# Estimates from a network trained on simulations for possibly hypothetical materials

AgZn2AlTe4 (space group I-42m), Al on Zn's site
functional: ML-r2SCAN with HSE06 band edges
remark: further charges may be stable
trap level E_t − E_v (0/+1): 2.04 eV

orthorhombic ordered In0.25Al0.75Sb (space group No. 31), Si-on-Al substitution (SiAl)
functional: ML-HSE06
remark: further charges may be stable
trap level E_t − E_v (0/+1): 1.32 eV

tetragonal SrGe2P2 (space group No. 105), P vacancy (VP)
functional: ML-DD-RSH-CAM
remark: further charges may be stable
trap level E_t − E_v (0/+1): 0.57 eV

monoclinic Ba3Dy2Ga4O13 (space group No. 5), O vacancy (VO)
functional: ML-HSE06
remark: further charges may be stable; 4f levels left out
trap level E_t − E_v (0/+1): 1.52 eV

Li2CN2 (space group I4/mmm), Mg on Li's site
functional: ML-DD-RSH-CAM
remark: further charges may be stable
trap level E_t − E_v (0/+1): 5.66 eV

triclinic MgGaO4·H2O (space group No. 2), H vacancy (VH)
functional: ML-HSE06
remark: further charges may be stable
trap level E_t − E_v (0/+1): 1.12 eV

monoclinic LaSiP3 (space group No. 14), O-on-P substitution (OP)
functional: ML-HSE06
remark: further charges may be stable
trap level E_t − E_v (0/+1): 1.23 eV

hexagonal Rb2Se2 (space group No. 189), Cl-on-Se substitution (ClSe)
functional: ML-HSE06
remark: further charges may be stable
trap level E_t − E_v (0/+1): 0.52 eV

triclinic C9H11FN6O2 (space group No. 2), antisite N on the F sublattice (NF)
functional: ML-HSE06
remark: further charges may be stable
trap level E_t − E_v (0/+1): 0.81 eV

rhombohedral La3ErO6 (space group No. 148), Nb-on-La substitution (NbLa)
functional: ML-HSE06
remark: further charges may be stable; 4f levels left out
trap level E_t − E_v (0/+1): 4.31 eV

fresnoite (Ba2TiSi2O8), K-on-Ba substitution (KBa)
functional: ML-DD-RSH-CAM
remark: further charges may be stable
trap level E_t − E_v (0/+1): 1.05 eV

YBiO3 (space group Pnma), N on O's site
functional: ML-r2SCAN with HSE06 band edges
remark: further charges may be stable
trap level E_t − E_v (0/+1): 0.64 eV

monoclinic Mn2HgSiSe3S (space group No. 8), P-on-Si substitution (PSi)
functional: ML-r2SCAN with HSE06 band edges
remark: further charges may be stable
trap level E_t − E_v (0/+1): 1.38 eV

triclinic Ca2TiSnSi2O10 (space group No. 2), F-on-O substitution (FO)
functional: ML-r2SCAN with HSE06 band edges
remark: further charges may be stable
trap level E_t − E_v (0/+1): 3.91 eV

MgS (space group Fm-3m), interstitial S
functional: ML-HSE06
remark: further charges may be stable
trap level E_t − E_v (0/+1): 0.73 eV

rhombohedral CaSc2Te4 (space group No. 166), antisite Te on the Ca sublattice (TeCa)
functional: ML-r2SCAN+rVV10 with HSE06 band edges
remark: further charges may be stable
trap level E_t − E_v (0/+1): 0.24 eV